Predictions of a model fitted to DFT:

MnLu<sub>2</sub>VTe<sub>6</sub> in R-3; ML-r2SCAN; shear elastic modulus 21.1 GPa
trigonal MgO<sub>2</sub>H<sub>2</sub>(0001) deposited on tetragonal LaOF(101); ML-r2SCAN+rVV10 with HSE06 band edges; VBO (MgO<sub>2</sub>H<sub>2</sub> relative to LaOF) 0.03 eV
Pu<sub>7</sub>Zr<sub>5</sub>Si<sub>10</sub> in Cmcm; ML-r2SCAN; shear elastic modulus 64 GPa
MgInGaO<sub>4</sub> in R3m; ML-PBE0 (remark: without LO-TO splitting); highest phonon wavenumber at q = 0 (without LO–TO splitting) 677 cm-1
melt-quenched amorphous Ta-Si-Ge-O (cation ratio Ta:Si:Ge = 54:31:15); ML-r2SCAN (remark: a learned potential made the glass); zero-frequency dielectric constant 10.2
amorphous Mg51Si49 oxynitride with 24% N; an ML model of a learned potential; mass density (ρ) 2.77 g/cm^3
BaSeO<sub>4</sub> in I4<sub>1</sub>/a, (112) surface; ML-r2SCAN+rVV10; E<sub>vac</sub> − E<sub>VBM</sub> 7.28 eV
a-Ta<sub>0.7</sub>La<sub>0.3</sub>O<sub>1.6</sub>N<sub>0.4</sub>–GaN interface; ML-r2SCAN with hybrid band edges (remark: a learned potential made the glass; this method failed a lab check); conduction-edge offset (Ta<sub>0.7</sub>La<sub>0.3</sub>O<sub>1.6</sub>N<sub>0.4</sub> relative to GaN) 1.07 eV
Ag(100)/ML ZrS<sub>3</sub> contact; ML-r2SCAN+rVV10 with HSE06 band edges (remark: this method failed a lab check); Schottky barrier Φ<sub>n</sub> 0.09 eV
amorphous Ge33Si14In5Se48; ML-r2SCAN+D3 (remark: a learned potential made the glass); ΔE<sub>form</sub> -0.16 eV atom⁻¹
Li<sub>15</sub>Ni<sub>12</sub>Pd<sub>4</sub>Pt<sub>5</sub> in P3m1; ML-r2SCAN, quasi-harmonic to first order; average linear CTE at 300 K (r2SCAN) 15.7 ppm/°C
SrPd8Ga4 in I4/mmm; ML-r2SCAN; intraband plasma frequency 4.43 eV